Surrogate-model predictions

## 4H-SiC, Sc on Si's site next to Se on C's site
ML-HSE06 results
remark: shallow levels aren't counted
0/-1 level, VBM-referenced: 3.09 eV

## monoclinic HfO2 (space group P21/c), complex of a Hf vacancy and a K_i interstitial
ML-HSE06 results
remark: shallow levels aren't counted
(-1/-3) level measured from the valence band maximum: 1.91 eV

## α-Al2O3 (space group R-3c), Zn substituting for Al as a nearest neighbour of Mo substituting for Al
surrogate HSE06 results
stabilization energy of the pair in Mo_Al(-1) + Zn_Al(-1) → Mo_Al–Zn_Al(-2): -0.34 eV